ML estimates for real and hypothetical materials (not calculations)

Calculations on SbW₅ in C2/m with ML-r²SCAN yield a N(E_F) with SOC of 0.409 per eV per atom. With ML-r²SCAN, we obtain for SrAg₁₀Al in R3m a N(E_F) with SOC of 0.330 per eV per atom. Calculations on Hf₂ZrGaAu₂Al₃ in Amm2 with ML-r²SCAN yield a N(E_F) with SOC of 0.360 per eV per atom. With ML-r²SCAN, we obtain for ordered ScIn₀.₅Al₀.₅ in Pmm2 a N(E_F) with SOC of 0.565 per eV per atom.